Values estimated by a neural network for known or invented materials (not calculations).

Calculations on the sodium nickel tungsten oxide Na2Ni2W3O12 (P2/m, No. 10) with ML-r²SCAN+U yield a shear elastic modulus of 51 GPa.

With ML-r²SCAN, we obtain for CaYPt2In4 intermetallic (Amm2, No. 38) a shear elastic modulus of 37 GPa.

Calculations on TiCd4Ag8Ge3Te8Se8 (C2, No. 5) with ML-r²SCAN+rVV10 yield a shear elastic modulus of 12 GPa.

With ML-r²SCAN, we obtain for As9O (Im-3m, No. 229) a shear elastic modulus of 19 GPa.

Calculations on MgGa2TiN4 (P3m1) with ML-r²SCAN yield a shear elastic modulus of 98 GPa.

With ML-r²SCAN, we obtain for LiSc2Pd intermetallic (F-43m, No. 216) a shear elastic modulus of 23 GPa.

Calculations on Cu2Fe9In6ZnLa2 (P-4m2, No. 115) with ML-r²SCAN yield a shear elastic modulus of 34 GPa.

Calculations on ThCr2Si2-type Ni2SmAs2 with ML-r²SCAN yield a shear elastic modulus of 56 GPa.